Machine-learning estimates, not calculations

Q: What does ML-r2SCAN+rVV10 give for Pm-3m LaZn(110) on Fm-3m ScN(100) (remark: this method failed a lab check: work of separation)?
A: The work of separation is 1.5 J/m².

Q: What does ML-r2SCAN+rVV10 give for hexagonal Hf(0001) on 4H SiC(0001)A (remark: this method failed a lab check: work of separation)?
A: The work of separation is 5.8 J/m².

Task: estimate the ML-r2SCAN+rVV10 result for tetragonal FePt(101) on orthorhombic CaZrO3(100) (remark: this method failed a lab check: work of separation).
Answer: work of separation 1.3 J/m²

Task: estimate the ML-r2SCAN+rVV10 result for Fm-3m ThSe(100) on P6/mmm LaCu2(10-11).
Answer: work of separation 1.3 J/m²

Task: estimate the ML-r2SCAN+rVV10 result for cubic FeCo(110) on fcc Ag(100).
Answer: work of separation 2.9 J/m²

Task: estimate the ML-r2SCAN+rVV10 result for D03 LaMg3(111) on cubic CdTe(111)A (remark: this method failed a lab check: work of separation).
Answer: work of separation 1.6 J/m²

Task: estimate the ML-r2SCAN+rVV10 result for TiO2(101) [I4_1/amd] on tetragonal MnF2(100).
Answer: work of separation 0.6 J/m²

Task: estimate the ML-r2SCAN+rVV10 result for F-43m BeS(110) on F-43m InAs(110).
Answer: work of separation 0.3 J/m²

Task: estimate the ML-r2SCAN+rVV10 result for rock-salt NaI(110) on cubic SrTiO3(110).
Answer: work of separation 0.5 J/m²

Q: What does ML-r2SCAN+rVV10 give for hexagonal NbSe2(0001) on wurtz-stannite Cu2CdSiS4(110) (remark: this method failed a lab check: work of separation)?
A: The work of separation is 0.3 J/m².

Q: What does ML-r2SCAN+rVV10 give for tetragonal NbAs(101) on cubic CsF(100) (remark: this method failed a lab check: work of separation)?
A: The work of separation is 0.3 J/m².

Task: estimate the ML-r2SCAN+rVV10 result for orthorhombic Cr3C2(100) on tetragonal TiH2(101).
Answer: work of separation 3.4 J/m²

Q: What does ML-r2SCAN+rVV10 give for cubic Ca(110) on CaFe2O4-type SrY2O4(001) (remark: this method failed a lab check: work of separation)?
A: The work of separation is 1 J/m².

Task: estimate the ML-r2SCAN+rVV10 result for P63/mmc Hf(0001) on I-42d MgSiAs2(110) (remark: this method failed a lab check: work of separation).
Answer: work of separation 2.6 J/m²

Task: estimate the ML-r2SCAN+rVV10 result for Im-3m Fe(111) on Cmc21 Y3GaO6(110) (remark: this method failed a lab check: work of separation).
Answer: work of separation 1.4 J/m²

Task: estimate the ML-r2SCAN+rVV10 result for R-3m Pt3Te4(0001) on I-42d AgAlSe2(101) (remark: this method failed a lab check: work of separation).
Answer: work of separation 0.4 J/m²